Machine-learning estimates for possibly hypothetical materials.

When bismuth titanate (Bi4Ti3O12) in Cc, monoclinic is calculated with ML-HSE, the estimated bandgap energy is 3.8 eV.
When MnRhTiO6 in P-31c, trigonal is calculated with ML-HSE, the estimated bandgap energy is 0.1 eV.
We ran ML-HSE on C14H15FP2O2S in C2/c, monoclinic and found that its estimated bandgap energy is 4.5 eV.
When Ca3MnSe2S2 in P3_1, trigonal is calculated with ML-G0W0 with spin-orbit coupling, the estimated bandgap energy is 3.6 eV.
We ran ML-HSE on Cu3Al3V2S12 in Ia-3d, cubic and found that its estimated bandgap energy is 0.0 eV.
When Sr2MgZn2Si2(PO4)4 in P1, triclinic is calculated with ML-HSE, the estimated bandgap energy is 4.2 eV.
When Gd2O2S in I4/mmm is calculated with ML-HSE, the estimated bandgap energy is 3.8 eV.
When NpO(AsO4) in C2/c, monoclinic is calculated with ML-HSE, the estimated bandgap energy is 3.3 eV.
When Sb2MoO8 in C2/c, monoclinic is calculated with ML-G0W0 with spin-orbit coupling, the estimated bandgap energy is 3.5 eV.
When ScAcO3 in P6_3mc, hexagonal is calculated with ML-HSE, the estimated bandgap energy is 5.1 eV.
When K2AgTaCl8 in P2/m, monoclinic is calculated with ML-HSE, the estimated bandgap energy is 1.8 eV.
When Sb2As16Se3 in P-4m2 is calculated with ML-HSE, the estimated bandgap energy is 0.8 eV.
We ran ML-HSE on Si7Sb8Te3AsSe21 in P6_3mc, hexagonal and found that its estimated bandgap energy is 0.8 eV.
We ran ML-HSE on Cs3VO(CO3)(O2)2 in Cm, monoclinic and found that its estimated bandgap energy is 4.1 eV.
When Mg2SeS in I-42d, tetragonal is calculated with ML-HSE, the estimated bandgap energy is 4.0 eV.
We ran ML-HSE on Rb2Nb2O5 in P4/mmm, tetragonal and found that its estimated bandgap energy is 0.0 eV.
We ran ML-G0W0 with spin-orbit coupling on GaIn3Te6 in P1, triclinic and found that its estimated bandgap energy is 1.4 eV.
When CdCu3Ni4O12 in Im-3 is calculated with ML-HSE, the estimated bandgap energy is 0.0 eV.
We ran ML-HSE on Sb8Ge6O23(O2) in P1, triclinic and found that its estimated bandgap energy is 4.4 eV.
We ran ML-HSE on K2SrNb5CuCl18 in P1, triclinic and found that its estimated bandgap energy is 1.5 eV.
We ran ML-DD-r²SCANH with spin-orbit coupling on Sr4GeN4 in P21/c and found that its estimated bandgap energy is 2.3 eV.
We ran ML-HSE on SrRh2(P2O7)2 in P-1, triclinic and found that its estimated bandgap energy is 3.6 eV.
We ran ML-HSE on Tb4CoAg in F-43m, cubic (remark: 4f levels left out) and found that its estimated bandgap energy is 0.0 eV.
We ran ML-HSE on Fe8PtB7Ir8O48 in P312 and found that its estimated bandgap energy is 0.2 eV.
We ran ML-G0W0 with spin-orbit coupling on Zn8Ga4TaSb3N16 in P-4, tetragonal and found that its estimated bandgap energy is 2.2 eV.
We ran ML-HSE on FrCs2K2Na4I9 in P1, triclinic and found that its estimated bandgap energy is 4.6 eV.
We ran ML-HSE06 with spin-orbit coupling on Na5Nb2S4Cl9 in Immm and found that its estimated bandgap energy is 2.6 eV.
When Ba2Zn3Mo4P4O27 in P-3m1, trigonal is calculated with ML-G0W0 with spin-orbit coupling, the estimated bandgap energy is 5.5 eV.
When Li2CrBSe4 in I-4, tetragonal is calculated with ML-evGW0, the estimated bandgap energy is 2.3 eV.
We ran ML-HSE on Ba3La3ScSe8 in R-3m and found that its estimated bandgap energy is 0.0 eV.
We ran ML-HSE on KEuI3 in Cmcm, orthorhombic and found that its estimated bandgap energy is 3.2 eV.
When Zn4In2GaAgF14 in R3, rhombohedral is calculated with ML-HSE, the estimated bandgap energy is 4.0 eV.